All values below are estimates from a machine-learned model of what the named method would give, not calculations or measurements. Some random noise has been added.

For the capture energy (drop in energy on adding one neutral interstitial to the neutral cluster) of Si containing a single Ni interstitial attached to a single NV defect, surrogate hybrid DFT (HSE06) yields about 3.2 eV.
In the surrogate hybrid DFT (HSE06) description of the lithium-silver pair (Liᵢ–Ag_Si) in zinc-blende SiGe (atomically ordered alloy), the pairing energy for neutral defects (positive means attraction) is 1.29 eV.
What does surrogate hybrid DFT (HSE06) give for the pair binding energy for neutral pair from neutral constituents (positive = bound) of the nitrogen–manganese complex (N$_{Si}$–Mn$_{Ge}$) in zinc-blende Si$_{0.5}$Ge$_{0.5}$ (chemically ordered alloy)? 2.2 eV.
Surrogate hybrid DFT (HSE06) puts the vacancy-dopant cluster binding energy (amount by which the neutral cluster lies below all its isolated neutral parts) for the vacancy-centred Bi2SbV cluster in silicon (Si) at about 5.44 eV.
Note that the surrogate hybrid DFT (HSE06) sequential binding energy (energy with which the preformed neutral cluster holds one further neutral interstitial) for an interstitial H atom held at a vacant site bordered by three P in substitutional positions in Si-I is about 2.88 eV.
With surrogate hybrid DFT (HSE06), the E_bind (isolated defects minus complex) for neutral pair from neutral constituents for the Li_i-Li_Ge complex in zinc-blende SiGe (F-43m, no. 216, ordered alloy) is about 1.6 eV.
Next is the Zn–Bi complex (Zn_i–Bi_Si) in zinc-blende SiGe (F-43m, an ordered alloy), where surrogate hybrid DFT (HSE06) puts the association energy (neutral pair from neutral constituents, positive means attraction) at 0.18 eV.
For the vanadium interstitial next to an Ag dopant on a Si site in zincblende Si0.5Ge0.5 (compositionally ordered alloy), the surrogate hybrid DFT (HSE06) E_bind (neutral pair from neutral constituents, energy released on pairing) is 2.08 eV.
At the surrogate hybrid DFT (HSE06) level, the binding energy (positive if they attract) (between neutral defects) for Na on Si's site next to vanadium on Si's site in diamond cubic Si (Fd-3m) is 3.3 eV.
The surrogate hybrid DFT (HSE06) number for the E_bind for neutral defects (energy released on pairing) of a nearest-neighbor Ru_Si–Sn_Si pair in Si is 0.1 eV.
With the surrogate hybrid DFT (HSE06) functional, the interstitial binding energy (relative to the existing neutral cluster and a distant neutral interstitial, positive if bound) for the complex formed when one Mo atom in an interstitial position joins the vacancy-centred P2V cluster in α-germanium works out to 3.43 eV.
For Bi on Ge's site next to interstitial Fe in zinc-blende SiGe (F-43m, an ordered alloy), the surrogate hybrid DFT (HSE06) pair binding energy (neutral defects, isolated defects minus complex) is about 0.1 eV.
Going by surrogate hybrid DFT (HSE06), the E_b for neutral defects (positive if bound) for the complex formed by Au incorporated on the Si sublattice and Sc incorporated on the Si sublattice (Au_Si–Sc_Si) in zinc blende SiGe (ordered alloy) should be 0.7 eV.
For a Ba–Mo defect pair (Ba$_{Si}$–Mo$_{i}$) in diamond cubic Si (Fd$\bar{3}$m), surrogate hybrid DFT (HSE06) gives the binding energy for neutral pair from neutral constituents (isolated defects minus complex) as 2.6 eV.
At the surrogate hybrid DFT (HSE06) level, the sequential binding energy (energy with which the preformed neutral cluster holds one further neutral interstitial) for the defect in Ge (germanium) made by adding an interstitial Cu atom to a vacancy whose nearest neighbours include two Sb is 3.2 eV.
At the surrogate hybrid DFT (HSE06) level, the binding energy of the complex (positive = bound) for neutral pair from neutral constituents for nitrogen replacing silicon neighboring a platinum interstitial defect in zinc-blende Si0.5Ge0.5 (F-43m, cubic, ordered alloy phase) is 1.0 eV.
Entry for a silver–carbon defect pair (Ag<sub>i</sub>–C<sub>Si</sub>) in zinc-blende Si<sub>0.5</sub>Ge<sub>0.5</sub> (ordered alloy phase): surrogate hybrid DFT (HSE06) binding energy E<sub>b</sub> (neutral defects, energy cost of separating the pair) = 0.3 eV.
With exchange and correlation described by surrogate hybrid DFT (HSE06), the binding energy (positive if they attract) (between neutral defects) for interstitial palladium neighboring magnesium incorporated on the germanium sublattice in zinc-blende SiGe (F-43m, cubic, ordered alloy structure) is about 2.4 eV.
